Estimated by a model fitted to DFT

When Mo(110) on MoO3(100) (molybdite structure) is calculated with ML-predicted r2SCAN+rVV10 (remark: this method failed a lab check: a work of adhesion's change between two substrates), the work of separation is 2.5 J/m².
When a LuMg(100)/SrZn₂As₂(101̄1) stack is calculated with ML-predicted r2SCAN+rVV10 (remark: this method failed a lab check: work of separation), the work of separation is 1.9 J/m².
When Al(111) on ZrN(110) is calculated with ML-predicted r2SCAN+rVV10 (remark: this method has passed no lab check, and failed one on pairs that react), the work of separation is 3 J/m².
When a V(111)/MnO₂(100) stack is calculated with ML-predicted r2SCAN+rVV10 (remark: this method failed a lab check: work of separation), the work of separation is 5.1 J/m².
When P-3m1 SrMg2Bi2(0001) on Fm-3m Rb2Se(111) is calculated with ML-predicted r2SCAN+rVV10, the work of separation is 0.5 J/m².
When a HgCdTe₂(100) [zincblende (110)]/CuAlS₂(110) stack is calculated with ML-predicted r2SCAN+rVV10, the work of separation is 0.3 J/m².
We ran ML-predicted r2SCAN+rVV10 on a Sr₃SiO(010)/Bi₁₂GeO₂₀(100) stack and found that its work of separation is 1.5 J/m².
We ran ML-predicted r2SCAN+rVV10 on an IrO₂(100)/TaNi₂(110) stack and found that its work of separation is 4.4 J/m².